formula  functional  remark  elastic modulus (E) [GPa]
amorphous Se<sub>0.83</sub>Y<sub>0.17</sub>  ML-r2SCAN+rVV10  a learned potential made the glass  20.4
amorphous zirconium silicon oxynitride (Zr<sub>0.92</sub>Si<sub>0.08</sub>O<sub>0.8</sub>N<sub>0.8</sub>)  ML-r2SCAN+rVV10  a learned potential made the glass  151
amorphous silicon magnesium oxynitride (Si<sub>0.8</sub>Mg<sub>0.2</sub>O<sub>1.47</sub>N<sub>0.22</sub>)  ML-r2SCAN+rVV10  a learned potential made the glass  93
amorphous Te<sub>0.59</sub>Ge<sub>0.24</sub>S<sub>0.17</sub>  ML-r2SCAN+rVV10  a learned potential made the glass  19.5
amorphous zirconium scandium oxynitride (Zr<sub>0.81</sub>Sc<sub>0.19</sub>O<sub>0.818</sub>N<sub>0.725</sub>)  ML-r2SCAN+rVV10  a learned potential made the glass  149
amorphous Sb<sub>0.4</sub>Hf<sub>0.37</sub>As<sub>0.23</sub>  ML-r2SCAN+rVV10  a learned potential made the glass  66
amorphous Fe<sub>0.44</sub>Pd<sub>0.21</sub>W<sub>0.2</sub>Al<sub>0.15</sub>  ML-r²SCAN  a learned potential made the glass; the modulus is about 15% above a fully relaxed glass's  135
amorphous Al<sub>0.72</sub>Ba<sub>0.28</sub>O<sub>x</sub>  ML-r2SCAN+rVV10  a learned potential made the glass  80
amorphous silicon tin oxide (Sn/(Si+Sn) = 0.07)  ML-r2SCAN+rVV10  a learned potential made the glass  67
amorphous silicon strontium boron oxynitride (Si<sub>0.53</sub>Sr<sub>0.4</sub>B<sub>0.07</sub>O<sub>1.258</sub>N<sub>0.205</sub>)  ML-r2SCAN+rVV10  a learned potential made the glass  67
amorphous Si<sub>0.71</sub>B<sub>0.2</sub>P<sub>0.09</sub>O<sub>x</sub>  ML-r2SCAN+rVV10  a learned potential made the glass  53
amorphous Ta<sub>0.49</sub>Hf<sub>0.36</sub>Zr<sub>0.08</sub>Sr<sub>0.07</sub>O<sub>x</sub>  ML-r2SCAN+rVV10  a learned potential made the glass  109
amorphous As30Ge21Te49  ML-r2SCAN+rVV10  a learned potential made the glass  22.3
amorphous Te<sub>0.44</sub>Ge<sub>0.41</sub>Sn<sub>0.15</sub>  ML-r2SCAN+rVV10  a learned potential made the glass  33.0
amorphous La<sub>0.43</sub>Hf<sub>0.42</sub>Zr<sub>0.15</sub>O<sub>x</sub>  ML-r2SCAN+rVV10  a learned potential made the glass  109
amorphous HfSiZrO<sub>x</sub> (Hf:Si:Zr = 58:33:9)  ML-r2SCAN+rVV10  a learned potential made the glass  113
amorphous N<sub>0.58</sub>La<sub>0.32</sub>C<sub>0.1</sub> (density 2.961 g/cm³)  ML-r2SCAN+rVV10  a learned potential made the glass  157
amorphous YLaAlO<sub>x</sub> (Y:La:Al = 50:34:16)  ML-r2SCAN+rVV10  a learned potential made the glass  98
amorphous Ge47Sb20S33  ML-r2SCAN+rVV10  a learned potential made the glass  42.2
amorphous Hf<sub>0.52</sub>In<sub>0.3</sub>La<sub>0.18</sub>  ML-r2SCAN+rVV10  a learned potential made the glass  66
amorphous Ta<sub>0.43</sub>Lu<sub>0.33</sub>Si<sub>0.24</sub>O<sub>x</sub>  ML-r2SCAN+rVV10  a learned potential made the glass  90
amorphous Si<sub>0.74</sub>Ca<sub>0.19</sub>H<sub>0.07</sub> (density 2.714 g/cm³)  ML-r2SCAN+rVV10  a learned potential made the glass  108
amorphous Si54La46 oxynitride with 64% N  ML-r2SCAN+rVV10  a learned potential made the glass  110
amorphous Ta<sub>0.73</sub>B<sub>0.27</sub>O<sub>x</sub>  ML-r2SCAN+rVV10  a learned potential made the glass  81